Machine-learning estimates, not calculations

film of P6_3/mmc Zr(10-10) on P-3m1 CaZn2As2(0001)
functional: surrogate r2SCAN+rVV10
remark: this method failed a lab check: work of separation
ideal work of separation: 2.45 J/m^2

R-3m Ti8C5(0001) on P63/mmc V2GaC(0001)
functional: surrogate r2SCAN+rVV10
ideal work of separation: 6.31 J/m^2

film of Pmn2_1 AgCu2PS4(110) on P4_2/mmc PtS(110)
functional: surrogate r2SCAN+rVV10
ideal work of separation: 0.78 J/m^2

film of P-31m BaSb2O6(11-20) on P2_12_12_1 BaSiO3(001)
functional: surrogate r2SCAN+rVV10
ideal work of separation: 0.78 J/m^2

Fm-3m Co2MnSi(111) on Cmcm TiSi2(021)
functional: surrogate r2SCAN+rVV10
ideal work of separation: 4.43 J/m^2

film of P4/nmm ZrSiSe(001) on P-43m Cu3VSe4(100)
functional: surrogate r2SCAN+rVV10
remark: this method failed a lab check: work of separation
ideal work of separation: 0.52 J/m^2

I4122 CdAs2(110) on P3121 GeO2(10-10)
functional: surrogate r2SCAN+rVV10
ideal work of separation: 1.1 J/m^2

P63/mmc Hf(10-11) on C2/m NbSb2(10-1)
functional: surrogate r2SCAN+rVV10
ideal work of separation: 2.56 J/m^2

P-3m1 CaMg2Sb2(0001) on R-3 MgPdF6(01-12)
functional: surrogate r2SCAN+rVV10
ideal work of separation: 2.82 J/m^2

F-43m CuI(110) on P-3m1 Ba3MgNb2O9(11-20)
functional: surrogate r2SCAN+rVV10
ideal work of separation: 0.64 J/m^2

film of Pm-3m TbHg(111) on C2/c ZnSiO3(100)
functional: surrogate r2SCAN+rVV10
remark: this method failed a lab check: work of separation
ideal work of separation: 2.78 J/m^2

P4/mbm Hf3Ge2(110) on P63/mmc Zr(10-10)
functional: surrogate r2SCAN+rVV10
ideal work of separation: 3.74 J/m^2